# Approximate values from a learned model for materials that may not exist (not calculations)

crystal	method	result
MgGa2/Si (111) contact, with O segregation	ML-DFT-r2SCAN	interfacial energy γ -0.71 J/m2
CuPd (110) on a La-terminated La2SiO5 (010) substrate	ML-r²SCAN+rVV10 with HSE06 band edges	Schottky barrier Φn 2.89 eV